Learned estimates of DFT results for materials that may not exist (not first-principles results):

According to ML-r2SCAN meta-GGA, TlCuLa2S5 [Cm, no. 8] (at 300 K) has a percentage of κ_lat carried by phonon coherences of 20.2. At the ML-r2SCAN meta-GGA level, In9Au4Sr11 [Cmmm, no. 65] shows an inverse volume compressibility of 35 GPa. According to ML-r2SCAN meta-GGA, double perovskite TiMgGd2O6 has a band gap pressure coefficient of 7 meV/GPa. According to ML-r2SCAN+rVV10 with HSE06 band edges, bcc Ra(111) on a foordite SnNb2O6(100) substrate (remark: this method failed a lab check) has a barrier height Φ_Bp of 2.02 eV. According to ML-r2SCAN meta-GGA, Si13H21NO2 [P-1] has a bandgap (r2SCAN, SOC not included) of 3.07 eV. According to ML-r2SCAN meta-GGA, CuSbSe [Pbcn, no. 60] has a density of states at the Fermi energy of 0.0328 per eV per atom. At the ML-r2SCAN+U level, BiSn2PdO8 [I41/amd] shows an optical reflectivity R at 650 nm of 19.4 %. According to ML-r2SCAN meta-GGA, ZnRhNbSn [F-43m, no. 216] has an imaginary dielectric function ε_2 (interband only) at 5 eV of 10.1.